At the ML-r²SCAN + spin-orbit coupling level, SiCl2F10 [P21/c] shows a spin-splitting coefficient α_CB of 0.000 eV Å.
According to ML-r²SCAN + spin-orbit coupling, YN2H6Br3 [P-1] has a spin-splitting coefficient α_CB of 0.000 eV Å.
At the ML-r²SCAN + spin-orbit coupling level, Mg6SiNi3Rh2O14 [R-3] shows a spin-splitting coefficient α_CB of 0.000 eV Å.
At the ML-r²SCAN + spin-orbit coupling level, NaAgSb2W4O18 [P212121] shows a spin-splitting coefficient α_CB of 0.155 eV Å.
At the ML-r²SCAN + spin-orbit coupling level, C12H10O4PbS2 [C2/c] shows a spin-splitting coefficient α_CB of 0.000 eV Å.
According to ML-r²SCAN + spin-orbit coupling, BiCaBaSbO6 [P-1] has a spin-splitting coefficient α_CB of 0.000 eV Å.
According to ML-r²SCAN + spin-orbit coupling, K2ThCl8 [C2/m] has a spin-splitting coefficient α_CB of 0.000 eV Å.
According to ML-r²SCAN + spin-orbit coupling, Mg2NaK6Cs2F13 [I4/mmm] has a spin-splitting coefficient α_CB of 0.000 eV Å.
At the ML-r²SCAN + spin-orbit coupling level, SrLaSe2F [P4/nmm] shows a spin-splitting coefficient α_CB of 0.000 eV Å.
At the ML-r²SCAN + spin-orbit coupling level, C19H12BrBi [P-1] shows a spin-splitting coefficient α_CB of 0.000 eV Å.
According to ML-r²SCAN + spin-orbit coupling, C16H16N2Se3S [P-1] has a spin-splitting coefficient α_CB of 0.000 eV Å.
According to ML-r²SCAN + spin-orbit coupling, MnAgO2 [C2/m] has a spin-splitting coefficient α_CB of 0.000 eV Å.
According to ML-r²SCAN + spin-orbit coupling, Nb4Ca3O12F2 [R-3m] has a spin-splitting coefficient α_CB of 0.000 eV Å.
According to ML-r²SCAN + spin-orbit coupling, CdBa3Si7As6 [C2/c] has a spin-splitting coefficient α_CB of 0.000 eV Å.
According to ML-r²SCAN + spin-orbit coupling, SbLiSe3 [R3m] has a spin-splitting coefficient α_CB of 0.416 eV Å.
At the ML-r²SCAN + spin-orbit coupling level, CaNaLiBr4 [Imma] shows a spin-splitting coefficient α_CB of 0.000 eV Å.
According to ML-r²SCAN + spin-orbit coupling, MoTa14Ca7S43 [Pnma] has a spin-splitting coefficient α_CB of 0.000 eV Å.
According to ML-r²SCAN + spin-orbit coupling, Li6NHBr2 [C2/m] has a spin-splitting coefficient α_CB of 0.000 eV Å.
At the ML-r²SCAN + spin-orbit coupling level, MoAgKO4 [P212121] shows a spin-splitting coefficient α_CB of 0.068 eV Å.
According to ML-r²SCAN + spin-orbit coupling, MgTlCl3 [Pnma] has a spin-splitting coefficient α_CB of 0.000 eV Å.
At the ML-r²SCAN + spin-orbit coupling level, C17H14O6Cr [P1] shows a spin-splitting coefficient α_CB of 0.056 eV Å.
At the ML-r²SCAN + spin-orbit coupling level, ordered Cs0.2Li0.8H [C2/m] shows a spin-splitting coefficient α_CB of 0.000 eV Å.
At the ML-r²SCAN + spin-orbit coupling level, CaRbCl2F [P4/mmm] shows a spin-splitting coefficient α_CB of 0.000 eV Å.
According to ML-r²SCAN + spin-orbit coupling, Ba2Sb3 [P21/c] has a spin-splitting coefficient α_CB of 0.000 eV Å.
According to ML-r²SCAN + spin-orbit coupling, InSeO3N [Pbca] has a spin-splitting coefficient α_CB of 0.000 eV Å.
According to ML-r²SCAN + spin-orbit coupling, Na2S3 [Cmc21] has a spin-splitting coefficient α_CB of 0.077 eV Å.
According to ML-r²SCAN + spin-orbit coupling, PaBr4Cl [I4/m] has a spin-splitting coefficient α_CB of 0.000 eV Å.
According to ML-r²SCAN + spin-orbit coupling, Ba2CaTe3 [P-3m1] has a spin-splitting coefficient α_CB of 0.000 eV Å.
According to ML-r²SCAN + spin-orbit coupling, V7Tl2MnRb14Te16Se8 [Fdd2] has a spin-splitting coefficient α_CB of 0.108 eV Å.
At the ML-r²SCAN + spin-orbit coupling level, Si34Na32N2Ru4 [P-1] shows a spin-splitting coefficient α_CB of 0.000 eV Å.
At the ML-r²SCAN + spin-orbit coupling level, K4CrCl7 [C2/m] shows a spin-splitting coefficient α_CB of 0.000 eV Å.
According to ML-r²SCAN + spin-orbit coupling, C8H11ClN4Te [P-1] has a spin-splitting coefficient α_CB of 0.000 eV Å.